# Surrogate-model predictions for materials that may not exist

We ran ML-r2SCAN on a neutral vacant Te site (Va_Te) in BaSbTe25Tl12Y13 (space group P1, triclinic) (Te-rich chemical potentials) and found that its formation energy is 3.29 eV.

When a F-for-O substitution (F_O) in Al2BaO6Si (space group R32, rhombohedral) (in the growth limit that most favours this defect) is calculated with ML-r2SCAN with HSE06 band edges (remark: further charges may be stable), the formation energy with Fermi level in mid gap is 0.09 eV.

When the (11-20) surface of NH4VBr3 (space group P63) is calculated with ML-r2SCAN, the surface energy is 0.18 J/m2.

We ran ML-r2SCAN on MgO3Pd (space group R3c, rhombohedral) and found that its hole mass is 2.55 m_e.

We ran ML-r2SCAN on a (20-1)-oriented surface of N4O2Ti9 (space group C2/m, monoclinic) and found that its surface energy is 2.08 J/m2.

We ran ML-r2SCAN on Au2Cu3Zr (space group Imm2, orthorhombic) and found that its shear modulus is 47.6 GPa.

We ran ML-HSE06 on Ag4O16Rb12SW3 (space group P2_1, monoclinic) and found that its estimated band gap is 3.25 eV.

When Ni4SbTi3 (space group Pbam, orthorhombic) is calculated with ML-r2SCAN (remark: without LO-TO splitting), the highest zone-center phonon is 276 cm-1.

When Ag14AlBa7Ni21Y5 (space group Ima2, orthorhombic) is calculated with ML-r2SCAN, quasi-harmonic to first order, the mean linear thermal expansion at 300 K by r2SCAN is 14.8 10⁻⁶/K.

When MgMnO17V6 (space group P3_221, trigonal) is calculated with ML-r2SCAN+U and HSE06, the static dielectric constant is 9.1.

When LiMnAsO4 (space group P63cm) is calculated with ML-r2SCAN, the bulk modulus is 86 GPa.

When Ag2BaF6 (space group P-31m, trigonal) is calculated with ML-r2SCAN, the shear modulus is 11.5 GPa.